Estimated by a model fitted to DFT

When the +2 state of the Zr interstitial in SnO2 (rutile) is calculated with ML-estimated r2SCAN, the migration barrier is 1.45 eV.
We ran surrogate HSE06 on C on B's site next to La on B's site in bulk hexagonal BN and found that its energy lowering upon pairing, C_B(0) + La_B(-1) → C_B–La_B(-1) is 1.33 eV.
When a single N interstitial paired with Ni on the Ga sublattice at nearest-neighbour distance in CuAu-I ordered InGaAs2 in P-4m2 (an ordered alloy) is calculated with estimated HSE06, the pair binding energy (Ni_Ga(-1) + N_i(0) → Ni_Ga–N_i(-1)) is 0.35 eV.
We ran ML-estimated HSE06 on a complex of one F atom in an interstitial position and Br occupying one O site at nearest-neighbour separation in monoclinic Ga2O3 and found that its complex binding energy with E_F at mid-gap is 0.82 eV.
We ran surrogate HSE06 on the 1NN complex of an extra Be atom between lattice sites with a single Br atom replacing As in cubic GaAs and found that its binding energy (Fermi level at the valence band's top) is -1.39 eV.
When C on interstitial sites with charge -2 in Ge (diamond-cubic) is calculated with ML-predicted HSE06, the diffusion barrier is 0.71 eV.
When chlorine incorporated on the silicon sublattice next to vanadium incorporated on the silicon sublattice in 4H-SiC is calculated with ML-predicted HSE06, the E_bind (neutral pair from neutral constituents, energy released on pairing) is 1.17 eV.
When the Zr_Si-Mn_i pair in β-Si3N4 is calculated with ML-HSE06, the energy released by the reaction Zr_Si(0) + Mn_i(+1) → Zr_Si–Mn_i(+1) is 0.61 eV.
We ran ML-HSE06 on the Ti_Hf substitutional defect in the first coordination shell of substitutional W on the Hf site in HfO2 in Pca21 and found that its binding energy (positive if they attract) (Ti_Hf(+1) + W_Hf(+2) → Ti_Hf–W_Hf(+3)) is 0.04 eV.
We ran ML-predicted HSE06 on substitutional P on the Si sublattice paired with a H atom at an interstitial site in diamond cubic Si in Fd-3m and found that its binding energy at E_F = the valence band's top is -0.48 eV.
We ran estimated HSE06 on the first-neighbour pair formed by a single Mn interstitial and the Si_Zr substitutional defect in monoclinic ZrO2 and found that its binding energy of the complex formed via Si_Zr(0) + Mn_i(+1) → Si_Zr–Mn_i(+1) is 1.28 eV.
We ran ML-estimated HSE06 on Mo on In's site next to Mo on In's site in cubic In2O3 and found that its fixed-charge binding energy (q = +5) is -1.89 eV.
We ran ML-estimated HSE06 on the H_i defect as a nearest neighbour of Ga on the P sublattice in zinc-blende InP and found that its pair binding energy (Ga_P(0) + H_i(+1) → Ga_P–H_i(+1)) is 0.83 eV.
We ran estimated HSE06 on B substituting for Al paired with Sc occupying one Al site at nearest-neighbour distance in θ-Al2O3 and found that its complex binding energy, B_Al(+1) + Sc_Al(0) → B_Al–Sc_Al(+1) is 0.32 eV.
We ran ML-HSE06 on a complex of Ca at a site normally held by W and Li at a site normally held by W at nearest-neighbour separation in 2H-WS2 in P63/mmc (remark: shallow levels aren't counted) and found that its -2/-3 ionization level above the VBM is 1.36 eV.
When As on N's site next to Fe on Al's site in wurtzite AlN is calculated with ML-predicted HSE06, the energy gain upon As_N(+1) + Fe_Al(0) → As_N–Fe_Al(+1) is 1.16 eV.
We ran estimated HSE06 on interstitial Co next to a N interstitial in wurtzite GaN and found that its pair binding energy at total charge +1 is 1.12 eV.
When B substituting for Si next to a N_i interstitial in α-quartz SiO2 is calculated with estimated HSE06 (remark: shallow levels aren't counted), the ε(+2/+1) above the valence band maximum is 0.42 eV.
When Ag at a C site next to Mg at a C site in C in Fd-3m is calculated with ML-predicted HSE06, the binding energy of the pair in charge state -1 is 7.92 eV.
We ran ML-HSE06 on calcium replacing a gallium atom paired with cadmium substituting for gallium in zinc-blende GaP (remark: shallow levels aren't counted) and found that its (-1/-2) level measured from the valence band maximum is 0.38 eV.
We ran surrogate HSE06 on H on interstitial sites with charge +1 in ZnTe (zinc-blende) and found that its energy barrier for diffusion (excluding formation) is 0.54 eV.
When Pt atom at an interstitial site with charge +1 in zinc-blende BAs is calculated with estimated r2SCAN, the activation energy for migration is 1.21 eV.
When Cr on Ge's site next to Ga on Si's site in zinc-blende SiGe in F-43m (an ordered alloy) is calculated with ML-estimated HSE06, the binding energy (positive if they attract) (between neutral defects) is 0.34 eV.
We ran ML-predicted HSE06 on Ti on the Ca sublattice as a nearest neighbour of Nb occupying one Ca site in fluorite CaF2 and found that its fixed-charge binding energy for Nb_Ca(0) + Ti_Ca(0) → Nb_Ca–Ti_Ca(0) is 0.65 eV.
When B on Si's site next to Mn on Zr's site in zircon (ZrSiO4) is calculated with ML-estimated HSE06 (remark: shallow levels aren't counted), the ε(0/-1) above the valence band maximum is 1.69 eV.
We ran ML-predicted HSE06 on Ge on Mg's site next to Y on Mg's site in rock-salt MgO (remark: shallow levels aren't counted) and found that its +3/+1 level, VBM-referenced is 3.78 eV.
When Ge substituting for Si paired with As on the O sublattice at nearest-neighbour distance in sinoite (Si2N2O) is calculated with ML-estimated HSE06, the binding energy of the complex formed via As_O(-1) + Ge_Si(0) → As_O–Ge_Si(-1) is 0.47 eV.
We ran surrogate r2SCAN on Co migration by the interstitial mechanism in InGaZnO4 in P2/m (ordered crystalline, charge 0) and found that its energy barrier for diffusion (excluding formation) is 0.29 eV.